Estimates from a network trained on simulations (not first-principles results):

Calculations on AgDyV2O7 (space group P21/c) with ML-r2SCAN yield a m_dh* of 11.8 mₑ.
Calculations on rhombohedral SrPdF6 (space group #166) with ML-r2SCAN yield a m_dh* of 7.9 mₑ.
Calculations on monoclinic Zr3Se10Br3CdN (space group #14) with ML-r2SCAN+rVV10 yield a m_dh* of 2.92 mₑ.
With ML-r2SCAN, we obtain for trigonal Y6MnGe2Se14 (space group #143) a m_dh* of 5.4 mₑ.
Calculations on CsRbHfSe3 (space group C2/c) with ML-r2SCAN+rVV10 yield a m_dh* of 2.29 mₑ.
With ML-r2SCAN+rVV10, we obtain for monoclinic Li2Ag4As3P3S9O9 (space group #12) a m_dh* of 3.58 mₑ.
With ML-r2SCAN+rVV10, we obtain for triclinic C15Na10BrFO2S (space group #2) a m_dh* of 6.4 mₑ.
With ML-r2SCAN, we obtain for tetragonal SrMg2P2 (space group #139) a m_dh* of 1.35 mₑ.
With ML-r2SCAN+rVV10, we obtain for trigonal SrScGaCl6 (space group #163) a m_dh* of 2.11 mₑ.
With ML-r2SCAN, we obtain for monoclinic PbSn3(PO4)4 (space group #4) a m_dh* of 3.9 mₑ.
With ML-r2SCAN, we obtain for hexagonal Na3Ce9VSi3Ag3S25 (space group #173) a m_dh* of 14.1 mₑ.
With ML-r2SCAN, we obtain for orthorhombic Na2YWO4(PO4) (space group #73) a m_dh* of 14.1 mₑ.
Calculations on monoclinic Ba4SrDy2Cu2O10 (space group #15) with ML-r2SCAN yield a m_dh* of 9.5 mₑ.
Calculations on triclinic C20H22N8Pd (space group #2) with ML-r2SCAN+rVV10 yield a m_dh* of 8.9 mₑ.
With ML-r2SCAN+rVV10, we obtain for monoclinic C13H13Cl2NO (space group #4) a m_dh* of 9.4 mₑ.
Calculations on triclinic ordered CuPt2Se2.25S0.75 (space group #2) with ML-r2SCAN yield a m_dh* of 1.79 mₑ.
With ML-r2SCAN, we obtain for triclinic Sr4(RbO3)2(O2) (space group #2) a m_dh* of 6.8 mₑ.
With ML-r2SCAN+rVV10, we obtain for monoclinic C12H2F8N2 (space group #14) a m_dh* of 7.7 mₑ.
Calculations on tetragonal MnFe2CrF6 (space group #139) with ML-r2SCAN+U yield a m_dh* of 13.0 mₑ.
With ML-r2SCAN, we obtain for orthorhombic Pb3BeCrO7 (space group #44) a m_dh* of 3.40 mₑ.
With ML-r2SCAN+rVV10, we obtain for orthorhombic Fr3NaSe2 (space group #72) a m_dh* of 3.62 mₑ.
Calculations on orthorhombic TlPbSb3S6 (space group #43) with ML-r2SCAN yield a m_dh* of 1.63 mₑ.
With ML-r2SCAN, we obtain for monoclinic NaScTi2Si2O10 (space group #5) a m_dh* of 5.7 mₑ.
Calculations on triclinic ordered Na1.5Li1.5TiCl6 (space group #2) with ML-r2SCAN+U yield a m_dh* of 7.9 mₑ.